{"compound": "hexagonal C(0001) covered by LaCd(111), coincidence cell 2", "method": "ML-r2SCAN+rVV10", "contact potential [eV]": -1.84}
{"compound": "Ag(100) covered by SrTl(100)", "method": "ML-r2SCAN+rVV10", "contact potential [eV]": -0.40}